Q: What does ML-r2SCAN+rVV10 with HSE06 band edges give for an orthorhombic magnesium germanium nitride (100)/orthorhombic calcium chloride (010) junction?
A: The valence offset (film less substrate) is 1.3 eV.

Task: estimate the ML-r2SCAN+rVV10 result for F2 La1 Se2 Y1 (R-3m, rhombohedral).
Answer: hole mass 1.0 m_e

Task: estimate the ML-HSE06 result for Ta on Sr's site in Sr4Ta7NbO24 (Fmm2) (remark: further charges may be stable).
Answer: transition level above valence band (0/-1) 4.1 eV

Task: estimate the ML-r2SCAN+rVV10 with HSE06 band edges result for a cubic potassium magnesium fluoride (100)/tetragonal strontium disulfide (100) junction, coincidence cell 2.
Answer: valence offset (film less substrate) -5.9 eV

Q: What does an ML model of a dielectric-dependent hybrid + SOC give for the β-(AlxGa1−x)2O3 (x = 0.375)–β-Al0.5In0.25Ga1.25O3 heterointerface, pseudomorphic on β-Al1.5In0.25Ga0.25O3(−201) (remark: this method failed a lab check)?
A: The electron barrier from the first layer into the second is -0.3 eV.

Task: estimate the ML-r2SCAN+rVV10 result for bilayer CuSI (remark: this method failed a lab check).
Answer: work of separation 0.29 J/m²

Task: estimate the ML-r2SCAN+U result for Cd2 F8 U1 (I-42m, tetragonal).
Answer: mean electron mass 18 electron masses

Task: estimate the ML-r2SCAN result for As3 Ga3 Nb1 Ti2(10-10) (P31m, trigonal).
Answer: work function 4.3 eV